These calculated values have been blurred a little, so none is exact.

For an oxygen monovacancy in HfSiO₄ (I4₁/amd, #141), the approximate r²SCAN metastable trap level E_t − E_v (+1/0) is 1.80 eV.
As for a pair made of interstitial hydrogen and an oxygen monovacancy in zircon-type HfSiO₄, the metastable trap level E_t − E_v (+3/+2) with approximate r²SCAN comes out at 3.34 eV.
If you need the metastable trap level E_t − E_v (+1/0) for a pair made of a phosphorus atom occupying a silicon lattice site and a hafnium atom occupying a silicon lattice site in α-quartz SiO₂ (P3₂21, #154), approximate r²SCAN gives 5.62 eV.
The metastable trap level E_t − E_v (+2/+1) that approximate HSE06 assigns to a pair made of a strontium atom occupying a hafnium lattice site and a carbon atom occupying an oxygen lattice site in ordered Hf₀.₅Zr₀.₅O₂ (Pc, #7, an ordered alloy) (remark: the host may rearrange around C_O–Sr_Hf(+2)) is about 3.50 eV.
The metastable trap level E_t − E_v (+1/0) obtained with approximate HSE06 for a pair made of the oxygen self-interstitial and a carbon atom occupying an aluminum lattice site in sapphire (Al₂O₃) is about 2.6 eV.
What does approximate HSE06 give for the metastable trap level E_t − E_v (+3/+2) of S on O's site next to a vacancy of Ga in β-Ga2O3 (C2/m) (remark: S_O–v_Ga(+3) can rearrange into a lower defect; S_O–v_Ga can rearrange into a lower defect)? 2.98 eV.
Modelling a pair made of a fluorine atom occupying an oxygen lattice site and an arsenic atom occupying a silicon lattice site in α-quartz SiO₂ with approximate HSE06, one finds that the metastable trap level E_t − E_v (+2/+1) is about 1.87 eV.
The short answer is that the approximate HSE06 metastable trap level E_t − E_v (-2/-3) for a pair made of a hafnium atom occupying an aluminum lattice site and a gallium atom occupying an aluminum lattice site in corundum (Al₂O₃) (remark: some electrons of Ga_Al–Hf_Al(-3) may be the host's own) is 7.36 eV.
If you need the metastable trap level E_t − E_v (-1/-2) for a pair made of a silicon atom occupying a zirconium lattice site and a magnesium atom occupying a zirconium lattice site in monoclinic ZrO₂, approximate HSE06 gives 0.83 eV.
For a system consisting of a pair made of an oxygen monovacancy and a carbon atom occupying an oxygen lattice site in monoclinic Ga₂O₃, the approximate r²SCAN metastable trap level E_t − E_v (-1/-2) is about 3.1 eV.
If you need the metastable trap level E_t − E_v (+1/0) for La on Zr's site next to La on Zr's site in ZrSiO4 (I41/amd), approximate HSE06 gives about 0.00 eV.
Question: For a pair made of interstitial hydrogen and an aluminum atom occupying a silicon lattice site in β-Si₃N₄, what is the metastable trap level E_t − E_v (-1/-2) in approximate HSE06? Answer: about 3.00 eV.
For a selenium divacancy in sphalerite ZnSe, the approximate r²SCAN metastable trap level E_t − E_v (+4/+3) is 0.4 eV.
If approximate HSE06 is used for a pair made of interstitial hydrogen and a carbon atom occupying an oxygen lattice site in bixbyite In₂O₃ (remark: C_O–H_i(+7) may not be converged), the resulting metastable trap level E_t − E_v (+7/+6) is about 1.3 eV.
